Values estimated by a neural network for materials that may not exist:

ML-r2SCAN+U run on Li8Be3Hf4O15 in Cmc21 finished: bulk modulus B = 126 GPa
ML-DFT (r2SCAN) run on Mn3MgCa3 in Imm2, #44 finished: bulk modulus B = 31.3 GPa
ML-DFT (r2SCAN) run on Cu10Zn5Y8La4P3 in P1, #1 finished: bulk modulus B = 74 GPa
ML-DFT (r2SCAN) run on Y7TaRh8O28 in P1 finished: bulk modulus B = 189 GPa